In place of calculations or measurements, all entries below give a machine-learned model's estimate of what the named method would yield. Some random noise has been added.

Evaluating the relaxed work of separation (impurity left on the energetically preferred surface) for the V(110)/rhombohedral perovskite-structured LaAlO3(11-20) interface with Mn at an areal density of 4.9 nm^-2 (remark: not checked against measurements) with ML-estimated r2SCAN gives 1.46 J/m².
As for a Cr_i-Zn_i pair in gallium phosphide GaP, the binding energy (> 0 is attractive) for neutral pair from neutral constituents with ML-estimated HSE06 comes out at about 0.7 eV.
Entry for the Fe_i–C_O center in C-type O3Sc2: ML-estimated HSE06 association energy for neutral pair from neutral constituents (positive if bound) = 4.9 eV.
Next is the vacancy-centred Al3TeV cluster in Si, where ML-estimated HSE06 puts the total binding energy (neutral cluster relative to all its separate neutral parts, positive if bound) at about 6.45 eV.
According to ML-estimated r2SCAN+rVV10, the relaxed work of separation (impurity left on the energetically preferred surface) for the Re(0001)/TiO2(101) (rutile type) boundary decorated with a sheet density of 3.0e14 Cr atoms per cm² (remark: this method failed a lab check: a work of adhesion's change between two substrates) equals 2.1 J/m².
